# Learned estimates of DFT results (not simulated directly)

[ML-r2SCAN with HSE06 band edges] pyrochlore In2Si2O7, Mn replacing In (Mn_In) (remark: further charges may be stable): (0/−) defect level above the top of the valence band = 2.76 eV
[ML-r2SCAN+rVV10 with HSE06 band edges] WMoSe2S2 (P-6m2), Mn on Mo's site (remark: further charges may be stable): (0/−) defect level above the top of the valence band = 0.92 eV
[ML-HSE06] SrMgF4 (Cmc21), Ta on Mg's site (remark: further charges may be stable): (0/−) defect level above the top of the valence band = 8.00 eV
[ML-r2SCAN with HSE06 band edges] Cs6Mn3As4S12 (R3), Cs vacancy (remark: further charges may be stable): (0/−) defect level above the top of the valence band = 0.77 eV
[ML-r2SCAN+rVV10 with HSE06 band edges] La2USe5 (lanthanum uranium selenide) (Pnma, orthorhombic), vacancy on the Se sublattice (V_Se) (remark: further charges may be stable): (0/−) defect level above the top of the valence band = 1.33 eV
[ML-r2SCAN with HSE06 band edges] rhombohedral SmOF, magnesium substitutional on samarium (remark: further charges may be stable; 4f levels left out): (0/−) defect level above the top of the valence band = 1.37 eV
[ML-r2SCAN+rVV10 with HSE06 band edges] As2Te2S (R-3m, rhombohedral), antisite S on the As sublattice (S_As) (remark: further charges may be stable): (0/−) defect level above the top of the valence band = 0.34 eV
[ML-r2SCAN with HSE06 band edges] ordered Cd0.2Zn0.8O (I-4m2, tetragonal), Li replacing Zn (Li_Zn) (remark: further charges may be stable): (0/−) defect level above the top of the valence band = 0.24 eV
[ML-r2SCAN with HSE06 band edges] Np2S5 (Pbcn), As on S's site (remark: further charges may be stable): (0/−) defect level above the top of the valence band = 0.43 eV
[ML-HSE06] La17O21N3 (P1), N on La's site (remark: further charges may be stable): (0/−) defect level above the top of the valence band = 1.78 eV
[ML-r2SCAN with HSE06 band edges] ordered CaGe0.5Si0.5N2 (I-4, tetragonal), Te replacing N (Te_N) (remark: further charges may be stable): (0/−) defect level above the top of the valence band = 3.47 eV
[ML-HSE06] BeGeN2 (I-42d, tetragonal), Li replacing Be (Li_Be) (remark: further charges may be stable): (0/−) defect level above the top of the valence band = 0.53 eV
[ML-r2SCAN+rVV10 with HSE06 band edges] ErLiSe2 (Cm), Se vacancy (remark: further charges may be stable; 4f levels left out): (0/−) defect level above the top of the valence band = 2.61 eV
[ML-HSE06] Ag2SnTe2Se (Cmc21, orthorhombic), N replacing Te (N_Te) (remark: further charges may be stable): (0/−) defect level above the top of the valence band = 0.08 eV
[ML-HSE06] CaCd7Te16 (R-3), P on Te's site (remark: further charges may be stable): (0/−) defect level above the top of the valence band = 0.05 eV
[ML-r2SCAN+rVV10 with HSE06 band edges] HfS2 (hafnium sulfide) (P-3m1, trigonal), Ti replacing Hf (Ti_Hf) (remark: further charges may be stable): (0/−) defect level above the top of the valence band = 1.55 eV
[ML-r2SCAN with HSE06 band edges] Sr2SiO4 (P21/c, monoclinic), N replacing O (N_O) (remark: further charges may be stable): (0/−) defect level above the top of the valence band = 2.77 eV
[ML-r2SCAN+rVV10 with HSE06 band edges] NaAg2PS4 (I-42m), S vacancy (remark: further charges may be stable): (0/−) defect level above the top of the valence band = 1.87 eV
[ML-HSE06] ordered CuInTe1.5S0.5 (C2, monoclinic), Sn replacing In (Sn_In) (remark: further charges may be stable): (0/−) defect level above the top of the valence band = 0.91 eV
[ML-HSE06] KDyS2 (potassium dysprosium sulfide) (R-3m, rhombohedral), P replacing S (P_S) (remark: further charges may be stable; 4f levels left out): (0/−) defect level above the top of the valence band = 1.30 eV
[ML-r2SCAN with HSE06 band edges] CsCa2AlSiGeS7 (P21/m, monoclinic), antisite S on the Al sublattice (S_Al) (remark: further charges may be stable): (0/−) defect level above the top of the valence band = 1.21 eV
[ML-r2SCAN with HSE06 band edges] paralstonite Ba0.5Ca0.5CO3, K replacing Ba (K_Ba) (remark: further charges may be stable): (0/−) defect level above the top of the valence band = 1.45 eV
[ML-r2SCAN with HSE06 band edges] ZnHfO3 (zinc hafnium oxide) (R-3, rhombohedral), antisite Zn on the Hf sublattice (Zn_Hf) (remark: further charges may be stable): (0/−) defect level above the top of the valence band = 1.21 eV
[ML-r2SCAN with HSE06 band edges] SiO2 (Pbcn), Ga on Si's site (remark: further charges may be stable): (0/−) defect level above the top of the valence band = 1.35 eV